# Learned estimates of DFT results for possibly hypothetical materials

Calculations on Al2Mg2Se4Te in P-3m1 with ML-r2SCAN+rVV10 yield a G of 21 GPa.

With ML-DFT (r2SCAN), we obtain for La2Si2O7 in C2/m a static εr of 10.

With ML-DFT (r2SCAN), we obtain for Sn7Fe3Ga9ZnZr2 in P2221 a plasma energy of 2.3 eV.

Calculations on BaPd2F8 in C2 with ML-DFT (r2SCAN) (remark: without LO-TO splitting) yield an ω_max(Γ) of 590 1/cm.

With an ML model of the study of adsorption in HSE06 (starting from r2SCAN's structures), we obtain for the Zr32N31 (100) surface in Pm-3m an adsorption energy E_ads of H at the HSE06 level of -0.5 eV.

Calculations on O on P's site in MgP2 in P43212 with ML-r2SCAN with HSE06 band edges (remark: further charges may be stable) yield a (0/+) thermodynamic transition level above the valence band edge of 1.0 eV.

Calculations on the C_As defect in Sn2Zn7Na2As8 in P42/nmc with ML-r2SCAN with HSE06 band edges (remark: further charges may be stable) yield an acceptor ionization energy (−/0) of 0.0 eV.

Calculations on Ca2SiO4 in Pbcm with ML-DFT (r2SCAN) yield an ε∞ (r2SCAN) of 2.9.